Machine-learning estimates for possibly hypothetical materials (not calculations):

the CdSe0.25S0.75/In0.9375Al0.0625As0.5P0.5 heterojunction, strained to Al0.5Ga0.5P (001) was studied in ML-HSE06 with spin–orbit coupling, where its predicted first layer's gap equals 1.67 eV. Within ML-HSE06 with spin–orbit coupling, the Ga0.75In0.25As/Al0.5In0.5P heterojunction, strained to Ge (110) is found to have a predicted first layer's gap of 0.97 eV. the In0.3125Al0.125Ga0.5625As0.25P0.75/In0.1875Al0.3125Ga0.5As heterojunction, strained to GaAs (110) was studied in ML-HSE06 with spin–orbit coupling, where its predicted first layer's gap equals 1.95 eV. the CdTe/Hg0.5Zn0.0625Mg0.4375Te heterojunction, strained to In0.625Ga0.375Sb (001) was studied in ML-HSE06 with spin–orbit coupling, where its predicted first layer's gap equals 1.22 eV. the In0.3125Al0.6875As0.75Sb0.25/Al0.25Ga0.75As0.0625Sb0.9375 heterojunction, strained to GaSb (001) was studied in ML-HSE06 with spin–orbit coupling, where its predicted first layer's gap equals 1.09 eV. the ZnTe0.5625Se0.4375/In0.8125Al0.1875As0.375P0.625 heterojunction, strained to GaSb (110) was studied in ML-HSE06 with spin–orbit coupling, where its predicted first layer's gap equals 1.35 eV. the Zn0.9375Mg0.0625S0.25Te0.75/Zn0.125Cd0.1875Mg0.6875Se heterojunction, strained to InP (110) was studied in ML-HSE06 with spin–orbit coupling, where its predicted first layer's gap equals 1.84 eV. Within ML-HSE06 with spin–orbit coupling, InAs/Al0.125Ga0.875As on GaSb(001) is found to have a predicted first layer's gap of 0.263 eV. Within ML-HSE06 with spin–orbit coupling, the Ga0.875In0.125Sb/AlSb0.3125As0.6875 heterojunction, strained to GaSb (110) is found to have a predicted first layer's gap of 0.464 eV. Within ML-HSE06 with spin–orbit coupling, AlP/In0.3125Ga0.6875P on GaAs(001) is found to have a predicted first layer's gap of 1.88 eV. Within ML-HSE06 with spin–orbit coupling, the GaSb/Zn0.6875Hg0.3125Te heterojunction, strained to GaSb (110) is found to have a predicted first layer's gap of 0.57 eV. the Ga0.625Al0.375As/Ga0.5625Al0.4375As heterojunction, strained to InAs (110) was studied in ML-HSE06 with spin–orbit coupling, where its predicted first layer's gap equals 0.435 eV. the GaP0.5As0.5/AlSb0.1875As0.8125 heterojunction, strained to Ge (110) was studied in ML-HSE06 with spin–orbit coupling, where its predicted first layer's gap equals 1.68 eV. the Ga0.375In0.625P/AlP0.5625As0.4375 heterojunction, strained to GaAs (110) was studied in ML-HSE06 with spin–orbit coupling, where its predicted first layer's gap equals 1.74 eV. Within ML-HSE06 with spin–orbit coupling, Al0.1875Ga0.8125As/InAs on GaAs(001) is found to have a predicted first layer's gap of 1.51 eV. Within ML-HSE06 with spin–orbit coupling, In0.5Ga0.5As/In0.4375Al0.5625As on GaAs(001) is found to have a predicted first layer's gap of 0.77 eV. Within ML-HSE06 with spin–orbit coupling, the Ga0.875Al0.125N/Zn0.9375Cd0.0625O heterojunction, strained to In0.25Al0.75N (10−10) is found to have a predicted first layer's gap of 3.34 eV. Within ML-HSE06 with spin–orbit coupling, In0.375Ga0.625As0.375Sb0.625/In0.6875Ga0.3125As on GaSb(110) is found to have a predicted first layer's gap of 0.243 eV. Within ML-HSE06 with spin–orbit coupling, In0.8125Ga0.1875As/In0.0625Al0.9375As on In0.875Ga0.125As(001) is found to have a predicted first layer's gap of 0.345 eV. the CdTe0.3125S0.6875/In0.125Ga0.875As0.125Sb0.875 heterojunction, strained to InP (001) was studied in ML-HSE06 with spin–orbit coupling, where its predicted first layer's gap equals 1.24 eV. Within ML-HSE06 with spin–orbit coupling, the In0.375Al0.5Ga0.125As0.1875P0.8125/Ga0.6875In0.3125P heterojunction, strained to GaAs (001) is found to have a predicted first layer's gap of 2.10 eV. the Ga0.125In0.875P/In0.25Al0.75As0.1875Sb0.8125 heterojunction, strained to Al0.9375Ga0.0625As0.4375Sb0.5625 (001) was studied in ML-HSE06 with spin–orbit coupling, where its predicted first layer's gap equals 1.21 eV. the Ga0.25In0.75P/Si heterojunction, strained to InP (110) was studied in ML-HSE06 with spin–orbit coupling, where its predicted first layer's gap equals 1.28 eV. Within ML-HSE06 with spin–orbit coupling, the In0.3125Al0.5Ga0.1875As/Al0.4375In0.5625P heterojunction, strained to InP (001) is found to have a predicted first layer's gap of 1.38 eV.